crystal  space group  functional  σ<sub>abs</sub>/V for a small spherical nanoparticle in water at λ = 400–700 nm [μm²/μm³]
LaMn<sub>6</sub>Nb<sub>2</sub>Al<sub>9</sub>V  Cmmm, orthorhombic  ML-r2SCAN meta-GGA  14.6
CaCoGe  P4/nmm, tetragonal  ML-r²SCAN+rVV10  20.7
RhSnSb2  Cmmm  ML-r²SCAN+rVV10  11.9
Ta<sub>6</sub>NiSn<sub>2</sub>  P-62m, hexagonal  ML-r2SCAN meta-GGA  12.3
Ti<sub>2</sub>Ru<sub>3</sub>Ga  P4/mmm, tetragonal  ML-r2SCAN meta-GGA  6.60
Ag4ScTe4  C2/m  ML-r²SCAN+rVV10  8.28
Mo<sub>3</sub>S<sub>4</sub>  P-1, triclinic  ML-r²SCAN+rVV10  10.1
Sr<sub>3</sub>Co<sub>2</sub>Ga<sub>3</sub>  P2<sub>1</sub>/c, monoclinic  ML-r2SCAN meta-GGA  23.8